crystal	space group	theory	imaginary part of the interband dielectric function at 0.5 eV
Ga7Mn3	C2/m	ML-r²SCAN	76
CuIn2Zn2	Pmmn	ML-r²SCAN	79
Hf2Pt	I4/mcm	ML-r²SCAN	93
Ca3Co2Ga9Mg7Na2	Immm	ML-r²SCAN	67
AlMgNi2Rh4	P4/mmm	ML-r²SCAN	46
InN2Ta2	P2_1/c	ML-r²SCAN	39.5
Dy6HoHf2Ru9	P1	ML-r²SCAN	38.4
GaLa2Te	Cmcm	ML-r2SCAN+rVV10	29.0
Au2Ge2PtRu	Pmc2_1	ML-r²SCAN	34.8
AgGd5In7Sr5	P4/mmm	ML-r²SCAN	59
GeLaSiZn2	I4mm	ML-r²SCAN	31.5
AcHf3C2S2	P3m1	ML-r²SCAN	27.3
Al2BaSi2	P6_3/mmc	ML-r²SCAN	2.08
Hf4Te9	R-3m	ML-r2SCAN+rVV10	9.6
Mn5Se5Si	C2/m	ML-r2SCAN+rVV10	10.6
Ag4GeIn5	P4/mmm	ML-r²SCAN	126
AuBi3Se2	Cmmm	ML-r2SCAN+rVV10	72
LaNiRuGe2	I-4m2	ML-r²SCAN	37.4
ordered Sr0.5Ca0.5ZnBi2	I4mm	ML-r2SCAN+rVV10	20.1
NbPt6Sb	Pmma	ML-r²SCAN	58
Mg2NPd3	Cmmm	ML-r²SCAN	50
Au10SrTi2	Fmmm	ML-r²SCAN	73
AuDySi	Pnma	ML-r²SCAN	23.0
Ag6LaSi6	Ibam	ML-r²SCAN	68
Ca2Hg3Sb	R-3m	ML-r²SCAN	35.9
Sc2SiV	Amm2	ML-r²SCAN	31.9
Sc2Mn2Al15Si15Pt12	Pc	ML-r²SCAN	38.3
Ti3Nb	Cmcm	ML-r²SCAN	95
La2PTe	R-3m	ML-r2SCAN+rVV10	9.2
ZrV2AgSnPt2	Cm	ML-r²SCAN	31.4
IrMg2Ni2RhTi2	P4/mmm	ML-r²SCAN	77
AgGa2Pd5	Immm	ML-r²SCAN	41.6